Calculated results with some random noise added

Task: estimate the approximate HSE06 result for Sn migration by the interstitial mechanism in In2O3 (Ia-3) (bixbyite, charge +4) (remark: In r2SCAN a form with the displaced host atom further from the guest, or the host further rearranged, lies up to 0.9 eV below the lowest compact form; The r2SCAN search in 320 sites also met a path whose top is at only about 1.4 eV; The lowest form's or the saddle's largest moves, in the smaller cell and then in HSE06, add up to over 0.8 Å, so HSE06's value is less sure).
Answer: 3D migration energy barrier E<sub>m</sub> 1.73 eV

Task: estimate the approximate HSE06 result for As at a substitutional site adjacent to a C interstitial (As<sub>Si</sub>–C<sub>i</sub>) in diamond cubic Si.
Answer: pair binding energy (p-type limit, E<sub>F</sub> = E<sub>v</sub>, > 0 is attractive) 0 eV

Q: What does approximate HSE06 give for a Ca-on-Hf substitution adjacent to a F-on-O substitution (CaHf–FO) in m-HfO<sub>2</sub>?
A: The pair binding energy (Ca<sub>Hf</sub><sup>2-</sup> + F<sub>O</sub><sup>1+</sup> -> (Ca<sub>Hf</sub>–F<sub>O</sub>)<sup>1-</sup>, > 0 is attractive) is 1.06 eV.

Task: estimate the approximate r2SCAN result for diffusion of interstitial Ga in 4H-SiC (triply positive).
Answer: E<sub>mig</sub> within the (0 0 1) plane 1.34 eV

Q: What does approximate HSE06 give for a Ta-on-Hf substitution adjacent to an Y-on-Zr substitution (TaHf–YZr) in ordered Hf<sub>0.5</sub>Zr<sub>0.5</sub>O<sub>2</sub> (Pc, monoclinic) (ordered alloy structure) (remark: some electrons of Ta_Hf–Y_Zr(-3) may be the host's own; some electrons of Ta_Hf–Y_Zr(-4) may be the host's own)?
A: The transition level (4−/3−) above E<sub>v</sub> is 5.11 eV.

Task: estimate the approximate HSE06 result for a Ti-on-Ga substitution adjacent to a native O interstitial (Ti<sub>Ga</sub>–O<sub>i</sub>) in beta-Ga<sub>2</sub>O<sub>3</sub> (C2/m, monoclinic).
Answer: transition level (1−/1+) above E<sub>v</sub> 2.51 eV

Q: What does approximate HSE06 give for C on O's site next to Sc on Zr's site in monoclinic ZrO2 (P21/c)?
A: The pair binding energy (neutral pair from neutral constituents, > 0 is attractive) is 3.01 eV.

Task: estimate the approximate HSE06 result for a Li-on-Ga substitution adjacent to a Mg-on-Ga substitution (LiGa–MgGa) in wurtzite GaN (P6<sub>3</sub>mc, hexagonal) (remark: the host may rearrange around Li_Ga–Mg_Ga(0)).
Answer: pair binding energy (neutral pair from neutral constituents, > 0 is attractive) 1.14 eV

Q: What does approximate HSE06 give for diffusion of interstitial W in zircon-type HfSiO<sub>4</sub> (net charge +6)?
A: The E<sub>mig</sub> along [0 0 1] is 1.59 eV.

Task: estimate the approximate HSE06 result for an O-on-N substitution adjacent to a P-on-Si substitution (ON–PSi) in beta-Si<sub>3</sub>N<sub>4</sub>.
Answer: pair binding energy (p-type limit, E<sub>F</sub> = E<sub>v</sub>, > 0 is attractive) -1.28 eV

Q: What does approximate HSE06 give for an O-on-As substitution adjacent to a Sn-on-Ga substitution (OAs–SnGa) in ZB GaAs?
A: The transition level (0/2+) above E<sub>v</sub> is 0.07 eV.

Q: What does approximate r2SCAN give for diffusion of interstitial Pd in bulk 2H-WS<sub>2</sub> (net charge 0)?
A: The E<sub>mig</sub> within the (0 0 1) plane is 0.59 eV.

Task: estimate the approximate r2SCAN result for diffusion of the N<sub>Se</sub>-V<sub>Se</sub> complex in bulk 2H-WSe<sub>2</sub> (singly positive).
Answer: E<sub>mig</sub> within the (0 0 1) plane 3.73 eV

Task: estimate the approximate HSE06 result for C on B's site next to O on N's site in h-BN (P63/mmc).
Answer: pair binding energy (neutral pair from neutral constituents, > 0 is attractive) 1.54 eV

Task: estimate the approximate HSE06 result for Zn on Ga's site next to Zn on Ga's site in zinc-blende GaSb (F-43m).
Answer: pair binding energy (Zn<sub>Ga</sub><sup>1-</sup> + Zn<sub>Ga</sub><sup>1-</sup> -> (Zn<sub>Ga</sub>–Zn<sub>Ga</sub>)<sup>2-</sup>, > 0 is attractive) -0.25 eV

Q: What does approximate HSE06 give for Sn on Si's site next to interstitial Li in alpha-quartz SiO2 (P3221)?
A: The pair binding energy (Sn<sub>Si</sub><sup>1-</sup> + Li<sub>i</sub><sup>1+</sup> -> (Sn<sub>Si</sub>–Li<sub>i</sub>)<sup>0</sup>, > 0 is attractive) is 1.67 eV.

Q: What does approximate HSE06 give for diffusion of the O<sub>N</sub>-V<sub>N</sub> complex in wurtzite AlN (doubly positive) (remark: The guest and the vacancy have formal charges of one sign, so they may repel, and be kept together only by the definition)?
A: The E<sub>mig</sub> within the (0 0 1) plane is 4.88 eV.

Q: What does approximate r2SCAN give for H migration by the interstitial mechanism in ZnO (P63mc) (wurtzite, charge +1)?
A: The 3D migration energy barrier E<sub>m</sub> is 0.26 eV.

Q: What does approximate HSE06 give for a P-on-Ge substitution adjacent to a Sb-on-Si substitution (PGe–SbSi) in zinc-blende Si<sub>0.5</sub>Ge<sub>0.5</sub> (ordered alloy structure) (remark: P_Ge–Sb_Si(+2) can rearrange into a lower defect)?
A: The pair binding energy (p-type limit, E<sub>F</sub> = E<sub>v</sub>, > 0 is attractive) is -0.75 eV.

Task: estimate the approximate HSE06 result for a Ge-on-Al substitution adjacent to a H interstitial (Ge<sub>Al</sub>–H<sub>i</sub>) in α-Al<sub>2</sub>O<sub>3</sub>.
Answer: acceptor level (1−/0) above E<sub>v</sub> 5.54 eV

Q: What does approximate HSE06 give for an Al-on-La substitution adjacent to the La vacancy (AlLa–VLa) in A-La<sub>2</sub>O<sub>3</sub> (remark: the host may rearrange around Al_La–v_La(-1); Al_La–v_La can rearrange into a lower defect)?
A: The transition level (3−/1−) above E<sub>v</sub> is 1.58 eV.

Task: estimate the approximate r2SCAN result for diffusion of interstitial He in cuprite Cu<sub>2</sub>O (net charge 0).
Answer: 3D migration energy barrier E<sub>m</sub> 0.16 eV

Q: What does approximate r2SCAN give for diffusion of interstitial Pt in ordered zinc-blende In<sub>0.5</sub>Ga<sub>0.5</sub>As (net charge 0)?
A: The 3D migration energy barrier E<sub>m</sub> is 0.72 eV.

Task: estimate the approximate HSE06 result for N on O's site next to N on O's site in Si2N2O (Cmc21).
Answer: donor level (0/1+) above E<sub>v</sub> 1.98 eV

Q: What does approximate HSE06 give for S on Ge's site next to Si on Ge's site in diamond-cubic Ge (Fd-3m)?
A: The pair binding energy (n-type limit, E<sub>F</sub> = E<sub>c</sub>, > 0 is attractive) is 0.25 eV.